Estimates for ideal, clean interfaces

MgAl$_{2}$Se$_{4}$(0001) [R-3m] covered by MgAg(100) [Pm-3m]; surrogate r²SCAN+rVV10 (remark: this method failed a lab check: work of separation); work of interfacial separation 0.37 J m-2
CaO$_{2}$(001) [I4/mmm] covered by PdSb$_{2}$(100) [Pa-3]; surrogate r²SCAN+rVV10 (remark: this method failed a lab check: work of separation); work of interfacial separation 1.14 J m-2
InF$_{3}$(0001) [R-3c] covered by V$_{2}$B$_{3}$(010) [Cmcm]; surrogate r²SCAN+rVV10 (remark: this method failed a lab check: work of separation); work of interfacial separation 2.27 J m-2
Im-3m W(110) on R-3m LiCoO2(10-14); surrogate r²SCAN+rVV10 (remark: this method failed a lab check: work of separation); work of interfacial separation 2.67 J m-2
KI(100) [Fm-3m] covered by HfO$_{2}$(001) [P4$_{2}$/nmc]; surrogate r²SCAN+rVV10; work of interfacial separation 0.41 J m-2
TiTe$_{2}$(0001) [P-3m1] covered by Y$_{4}$C$_{5}$(110) [Pbam]; surrogate r²SCAN+rVV10; work of interfacial separation 1.2 J m-2
PdCoO$_{2}$(01-15) [R-3m] covered by NiSi(001) [Pnma]; surrogate r²SCAN+rVV10; work of interfacial separation 3.36 J m-2
ZrGeTe$_{4}$(010) [Cmc2$_{1}$] covered by YGe$_{3}$(010) [Cmcm]; surrogate r²SCAN+rVV10 (remark: this method failed a lab check: work of separation); work of interfacial separation 1.48 J m-2
Yb$_{3}$Si$_{5}$(10-11) [P-62m] covered by Ni(100) [Fm-3m]; surrogate r²SCAN+rVV10; work of interfacial separation 3.68 J m-2
Nb$_{2}$C(100) [Pnma] covered by Ru(0001) [P6$_{3}$/mmc]; surrogate r²SCAN+rVV10; work of interfacial separation 4.01 J m-2
NbGa$_{3}$(112) [I4/mmm] covered by TiTc(110) [Pm-3m]; surrogate r²SCAN+rVV10; work of interfacial separation 4.22 J m-2
P63/mmc AuSn(0001) on C2/m NbTe2(20-1); surrogate r²SCAN+rVV10; work of interfacial separation 0.9 J m-2
Pnma Nb2C(100) on P63/mmc WB2(0001); surrogate r²SCAN+rVV10; work of interfacial separation 4.61 J m-2
InAs(110) [F-43m] covered by Cr$_{2}$AlC(10-10) [P6$_{3}$/mmc]; surrogate r²SCAN+rVV10 (remark: this method failed a lab check: work of separation); work of interfacial separation 1.2 J m-2
Fd-3m YPt2(110) on Fm-3m LaMg3(100); surrogate r²SCAN+rVV10; work of interfacial separation 3.1 J m-2
SrHfO$_{3}$(001) [Pnma] covered by Hf$_{5}$Al$_{3}$N(10-10) [P6$_{3}$/mcm]; surrogate r²SCAN+rVV10 (remark: this method failed a lab check: work of separation); work of interfacial separation 1.81 J m-2